Machine-learning estimates, not calculations

formula & space group & case & theory & remark & result \\
\hline
h-BN & P63/mmc & F on N's site next to interstitial Fe & ML-estimated HSE06 hybrid DFT & shallow levels aren't counted & (0/+) thermodynamic transition level above the valence band edge 2.53 eV \\
4H-SiC & P63mc & Cl on C's site next to Se on Si's site & surrogate HSE06 hybrid DFT & - & binding energy of the complex (positive = bound) for (Cl$_{C}$-Se$_{Si}$)′ from Cl$_{C}$′ + Se$_{Si}^{×}$ 1.85 eV \\
2H-MoS2 & P63/mmc & Be on Mo's site next to interstitial Fe & ML-estimated HSE06 hybrid DFT & shallow levels aren't counted & acceptor ionization energy (-/0) 0.33 eV \\
monoclinic HfO2 & P21/c & interstitial H next to interstitial Li & ML-HSE06 hybrid DFT & - & binding energy of the complex (positive = bound) for (H$_{i}$-Li$_{i}$)$^{×}$ from H$_{i}$′ + Li$_{i}^{•}$ 0.6 eV \\
AlN & - & Nb–Y complex (Nb$_{Al}$–Y$_{Al}$) & surrogate HSE06 hybrid DFT & shallow levels aren't counted & (2-/-) thermodynamic transition level above the valence band edge 5.52 eV \\
InP & - & Ca–O complex (Ca$_{In}$–O$_{P}$) & ML-estimated HSE06 hybrid DFT & - & binding energy of the complex (positive = bound) for neutral defects 2.33 eV \\
orthorhombic Si$_2$N$_2$O & - & Sr$_{i}$ diffusion, q=+2 & ML-estimated HSE06 hybrid DFT & - & migration barrier 1.06 eV \\
θ-Al$_2$O$_3$ & - & Se–Cu complex (Se$_{O}$–Cu$_{i}$) & estimated HSE06 hybrid DFT & shallow levels aren't counted & (2+/3+) thermodynamic transition level below the conduction band edge 5.99 eV \\